ML-r²SCAN gives Ca3Rh2P2 (Pbcm) an ω$_p$ of 1.9 eV.
ML-r²SCAN gives Pt$_7$Co$_5$ (Cm, monoclinic) an ω$_p$ of 4.6 eV.
ML-r²SCAN predicts that GaPr$_5$Ge$_2$ (P$\bar{4}$m2, tetragonal) has an ω$_p$ of 1.9 eV.
ML-r²SCAN gives SnGa$_3$Pt$_4$Ca$_2$ (P$\bar{4}$m2, tetragonal) an ω$_p$ of 4.5 eV.
ML-r²SCAN predicts that In$_2$Hf (P6$_3$/mmc, hexagonal) has an ω$_p$ of 2.7 eV.
ML-r²SCAN+rVV10 predicts that Sr2RhN (P4/mmm) has an ω$_p$ of 4.1 eV.
ML-r²SCAN predicts that HgIn$_2$ZrGeTe$_3$ (R$\bar{3}$m, rhombohedral) has an ω$_p$ of 1.7 eV.
ML-r²SCAN gives In$_2$ZrSc$_5$ (Pbam, orthorhombic) an ω$_p$ of 2.3 eV.
ML-r²SCAN+rVV10 gives In$_5$Eu$_6$SbP$_6$ (P1, triclinic) an ω$_p$ of 0.9 eV.
ML-r²SCAN+rVV10 gives Sn$_2$AgBaS$_6$ (C2/c, monoclinic) an ω$_p$ of 1.0 eV.
ML-r²SCAN gives Ga$_{10}$V$_{16}$Nb$_{24}$C$_{15}$N$_{15}$ (P$\bar{6}$m2, hexagonal) an ω$_p$ of 2.4 eV.
ML-r²SCAN gives Zn$_2$Ag$_2$Sc (Cm, monoclinic) an ω$_p$ of 4.6 eV.
ML-r²SCAN gives YLu$_2$C (P$\bar{3}$m1, trigonal) an ω$_p$ of 2.2 eV.
ML-r²SCAN predicts that Ti$_2$Hf$_3$B$_8$N (P$\bar{6}$m2, hexagonal) has a Drude plasma frequency calculated with r2SCAN of 3.8 eV.
ML-r²SCAN gives AuPtNb$_2$ (Cmmm, orthorhombic) an ω$_p$ of 6.1 eV.
ML-r²SCAN predicts that In$_2$CrTi$_5$ (I4/mmm, tetragonal) has an ω$_p$ of 2.3 eV.
ML-r²SCAN predicts that Cs2KZnF6 (Fm-3m) has an ω$_p$ of 0.7 eV.
ML-r²SCAN+U gives Nb$_3$La$_2$O$_9$ (Imma, orthorhombic) an ω$_p$ of 2.5 eV.
ML-r²SCAN predicts that Co$_4$Ni$_3$P$_6$Pd$_3$ (Pbam, orthorhombic) has an ω$_p$ of 2.8 eV.
ML-r²SCAN gives Pd$_6$Sb$_5$B$_2$ (P$\bar{6}$2m, hexagonal) an ω$_p$ of 4.0 eV.
ML-r²SCAN predicts that BePd$_6$Ca$_2$ (Fm$\bar{3}$m, cubic) has an ω$_p$ of 4.5 eV.
ML-r²SCAN gives Rh$_2$Co$_8$GaNb$_8$Ti$_3$ (P4/nmm, tetragonal) an ω$_p$ of 2.8 eV.
ML-r²SCAN gives AuRhTh$_2$S (P4/mmm, tetragonal) an ω$_p$ of 4.2 eV.
ML-r²SCAN predicts that Zn$_9$Sn$_2$Mn$_3$ (Immm, orthorhombic) has an ω$_p$ of 3.7 eV.
ML-r²SCAN gives AlGa$_2$PdSc$_4$ (R$\bar{3}$m, rhombohedral) an ω$_p$ of 3.4 eV.
ML-r²SCAN predicts that AlAu$_2$Nb$_2$ (Cmmm, orthorhombic) has an ω$_p$ of 4.7 eV.
ML-r²SCAN predicts that AgMoSi$_2$ (P4mm, tetragonal) has an ω$_p$ of 3.5 eV.
ML-r²SCAN gives CoW$_3$IrSi (P$\bar{6}$m2, hexagonal) an ω$_p$ of 3.3 eV.
ML-r²SCAN gives Ta$_2$RuLa$_8$ (C2/m, monoclinic) an ω$_p$ of 2.3 eV.
ML-r²SCAN, from the Fermi surface predicts that Fe2Pd6Cu (Fmmm) has a direction-averaged plasma frequency of 5.8 eV.
ML-r²SCAN gives W$_4$ZnAl$_{18}$Ca$_2$Sr$_2$ (I4$_1$/amd, tetragonal) an ω$_p$ of 2.4 eV.
ML-r²SCAN predicts that PtYSi$_3$ (I4mm, tetragonal) has an ω$_p$ of 4.7 eV.